Estimates, from a fitted model

Columns: ML-estimated shear modulus G [GPa]; ML-estimated linear coefficient of thermal expansion [10⁻⁶/K]
MnAs2 53 15
TiSiMn2O6 72 8
HoPd2B2C 65 9
CePtCo4 54 11
Nd2HgS2.8O1.2 29.0 10
GeB2W5 153 6.8
Mn0.62P0.38O2 51 7.9
Hf0.85Eu0.15 42.8 8
Li0.7Ag0.3AlSe2 18.4 10
AlAg2F5 18.4 18
Ho3Co7B2 68 11
Rb3CoBr4NO3 6.3 32
Na2P7H27N9 6.4 28
La5Co2 12.0 13
Ni4Sb6.8Sn5.2 42.7 13
Bi5Pt3F27 17.4 21
Zr3SiC2 123 7.8
Ca0.92Ni4Sb1.44Sn10.56 38.8 15
GaTi6AlC4 125 9
AgGa(BaN)4 24.4 16
Zr3Si0.79Ge0.21C2 119 8
Mn3C2 125 12
Sr3As4O13 38.3 10
fluorine 3.52 44